At the ML-r2SCAN+rVV10 level, a Pt(001)/YF3(001) (β-YF3 structure) stack (remark: this method failed a lab check) shows a work of adhesion (lesser of the work of separation and twice the metal surface energy) of 0.70 J m-2.
At the ML-r2SCAN+rVV10 level, an Ir(111)/MoO2(−101) (tugarinovite structure) stack (remark: this method failed a lab check) shows a work of adhesion (lesser of the work of separation and twice the metal surface energy) of 1.55 J m-2.
At the ML-r2SCAN+rVV10 level, a Pd(001)/Re-ended ReB2(0001) (rhenium diboride structure) stack (remark: this method failed a lab check) shows a work of adhesion (lesser of the work of separation and twice the metal surface energy) of 4.26 J m-2.
At the ML-r2SCAN+rVV10 level, a Cu3Au(111)/Ta2Si(112) (CuAl2 structure) stack (remark: this method failed a lab check) shows a work of adhesion (lesser of the work of separation and twice the metal surface energy) of 3.31 J m-2.
According to ML-r2SCAN+rVV10, a Ni(111)/LiGaO2(010) (β-NaFeO2 structure) stack (remark: this method failed a lab check) has a work of adhesion (lesser of the work of separation and twice the metal surface energy) of 1.60 J m-2.
At the ML-r2SCAN+rVV10 level, a Co(0001)/V-ended SrVO3(001) (cubic perovskite structure) stack (remark: this method failed a lab check) shows a work of adhesion (lesser of the work of separation and twice the metal surface energy) of 1.87 J m-2.
At the ML-r2SCAN+rVV10 level, a Pb(111)/N-ended Ta2N(0001) (ε-Fe2N structure) stack (remark: this method failed a lab check) shows a work of adhesion (lesser of the work of separation and twice the metal surface energy) of 0.77 J m-2.
At the ML-r2SCAN+rVV10 level, a Cu(001)/BeO(11−20) (wurtzite structure) stack (remark: this method failed a lab check) shows a work of adhesion (lesser of the work of separation and twice the metal surface energy) of 0.71 J m-2.
At the ML-r2SCAN+rVV10 level, Pt(001) on N-ended Ta2N(−12−11) (ε-Fe2N structure) (remark: this method failed a lab check) shows a work of adhesion (lesser of the work of separation and twice the metal surface energy) of 4.57 J m-2.
At the ML-r2SCAN+rVV10 level, a Ta(110)/KMgF3(110) (cubic perovskite structure) stack (remark: this method failed a lab check) shows a work of adhesion (lesser of the work of separation and twice the metal surface energy) of 0.85 J m-2.
At the ML-r2SCAN+rVV10 level, Cd(0001) on KBr(001) (rock salt structure) (remark: this method failed a lab check) shows a work of adhesion (lesser of the work of separation and twice the metal surface energy) of 0.279 J m-2.
At the ML-r2SCAN+rVV10 level, a Ni(111)/LiCl(110) (rock salt structure) stack (remark: this method failed a lab check) shows a work of adhesion (lesser of the work of separation and twice the metal surface energy) of 0.67 J m-2.
At the ML-r2SCAN+rVV10 level, a V(110)/Ti-ended Ti2SC(0001) (211 MAX structure) stack (remark: this method failed a lab check) shows a work of adhesion (lesser of the work of separation and twice the metal surface energy) of 4.33 J m-2.
At the ML-r2SCAN+rVV10 level, a Mo(110)/LaScO3(100) (orthorhombic perovskite structure) stack (remark: this method failed a lab check) shows a work of adhesion (lesser of the work of separation and twice the metal surface energy) of 1.95 J m-2.
According to ML-r2SCAN+rVV10, Fe(110) on CaF2(110) (fluorite structure) (remark: this method failed a lab check) has a work of adhesion (lesser of the work of separation and twice the metal surface energy) of 0.66 J m-2.
According to ML-r2SCAN+rVV10, a CuPd(110)/Y2Si2O7(110) (thortveitite structure) stack (remark: this method failed a lab check) has a work of adhesion (lesser of the work of separation and twice the metal surface energy) of 1.05 J m-2.
At the ML-r2SCAN+rVV10 level, a TiN(001)/CaZrO3(001) (orthorhombic perovskite structure) stack (remark: this method failed a lab check) shows a work of adhesion (lesser of the work of separation and twice the metal surface energy) of 1.36 J m-2.
According to ML-r2SCAN+rVV10, a W(110)/SrSnO3(001) (orthorhombic perovskite structure) stack (remark: this method failed a lab check) has a work of adhesion (lesser of the work of separation and twice the metal surface energy) of 3.13 J m-2.
According to ML-r2SCAN+rVV10, NiAl(110) on WSi2(001) (molybdenum disilicide structure) (remark: this method failed a lab check) has a work of adhesion (lesser of the work of separation and twice the metal surface energy) of 3.13 J m-2.
At the ML-r2SCAN+rVV10 level, a Mg(0001)/Si2N2O(110) (sinoite structure) stack (remark: this method failed a lab check) shows a work of adhesion (lesser of the work of separation and twice the metal surface energy) of 1.29 J m-2.
At the ML-r2SCAN+rVV10 level, a Pd(111)/Mg-ended MgB2(0001) (aluminium diboride structure) stack (remark: this method failed a lab check) shows a work of adhesion (lesser of the work of separation and twice the metal surface energy) of 3.96 J m-2.
At the ML-r2SCAN+rVV10 level, a Ta(110)/Zr-ended Zr2SnC(0001) (211 MAX structure) stack (remark: this method failed a lab check) shows a work of adhesion (lesser of the work of separation and twice the metal surface energy) of 4.27 J m-2.
According to ML-r2SCAN+rVV10, an Ag(001)/C-ended MoC(0001) (tungsten carbide structure) stack (remark: this method failed a lab check) has a work of adhesion (lesser of the work of separation and twice the metal surface energy) of 2.58 J m-2.
At the ML-r2SCAN+rVV10 level, a Pt3Sn(111)/ZnTiO3(10−14) (ilmenite structure) stack (remark: this method failed a lab check) shows a work of adhesion (lesser of the work of separation and twice the metal surface energy) of 1.03 J m-2.
According to ML-r2SCAN+rVV10, a CuAu(101)/Hf-ended SrHfO3(010) (orthorhombic perovskite structure) stack (remark: this method failed a lab check) has a work of adhesion (lesser of the work of separation and twice the metal surface energy) of 1.15 J m-2.
According to ML-r2SCAN+rVV10, a Rh(001)/Ti-ended CaTiO3(010) (orthorhombic perovskite structure) stack (remark: this method failed a lab check) has a work of adhesion (lesser of the work of separation and twice the metal surface energy) of 1.83 J m-2.
At the ML-r2SCAN+rVV10 level, a Mo(110)/CaMoO4(001) (scheelite structure) stack (remark: this method failed a lab check) shows a work of adhesion (lesser of the work of separation and twice the metal surface energy) of 1.59 J m-2.
At the ML-r2SCAN+rVV10 level, a V(110)/MoB(110) (α-MoB structure) stack (remark: this method failed a lab check) shows a work of adhesion (lesser of the work of separation and twice the metal surface energy) of 5.3 J m-2.
At the ML-r2SCAN+rVV10 level, an Al3Sc(111)/Sc2Si2O7(111) (thortveitite structure) stack (remark: this method failed a lab check) shows a work of adhesion (lesser of the work of separation and twice the metal surface energy) of 0.89 J m-2.
According to ML-r2SCAN+rVV10, a CuPd(110)/Ti2N(111) (anti-rutile structure) stack (remark: this method failed a lab check) has a work of adhesion (lesser of the work of separation and twice the metal surface energy) of 3.34 J m-2.
According to ML-r2SCAN+rVV10, a CuAu(101)/Sb2O3(100) (valentinite structure) stack (remark: this method failed a lab check) has a work of adhesion (lesser of the work of separation and twice the metal surface energy) of 0.54 J m-2.
According to ML-r2SCAN+rVV10, a Pt(001)/CaTiO3(100) (orthorhombic perovskite structure) stack (remark: this method failed a lab check) has a work of adhesion (lesser of the work of separation and twice the metal surface energy) of 1.22 J m-2.